Neural-network predictions for known or invented materials (not simulated directly).

Q: What does ML-DFT-HSE06 give for F on O's site in MgZnO2 in P3m1 (remark: further charges may be stable)?
A: The (+1/0) donor level above the valence band is 3.5 eV.